| Crystal | Symmetry | Theory | Remark | Result |
|---|---|---|---|---|
| W2VNb5 | I4/mmm | ML-DFT-r2SCAN | - | compression modulus 195 GPa |
| a-Si0.61Mg0.39O0.66N0.634 | - | ML-DFT-r2SCAN | a learned potential made the glass | DC dielectric constant 8.7 |
| Mg4PoSe3 | P-6m2 | ML-DFT-r2SCAN | - | valence-band hole effective mass 0.54 m₀ |
| amorphous La39Ta31Hf30 oxide | - | ML-r2SCAN+rVV10 | a learned potential made the glass | formation energy per atom -3.57 eV/atom |
| a-(HfO2)0.64(SiO2)0.28(ZrO2)0.08 | - | ML-DFT-r2SCAN | a learned potential made the glass | DC dielectric constant 13.7 |
| amorphous Ga65Al35 alloy | - | ML-DFT-r2SCAN | a learned potential made the glass | density 5.14 g/cm3 |
| Mg0.75Hg0.25S/Al0.375In0.625P heterojunction on GaAs(001) | - | ML-HSE06+SOC | this method failed a lab check | CBO (In0.625Al0.375P relative to Hg0.25Mg0.75S) 0.55 eV |
| NbRh/H-terminated diamond(110) Schottky junction | - | ML-r2SCAN with HSE06 band edges | this method failed a lab check | Schottky barrier to the conduction band 4.70 eV |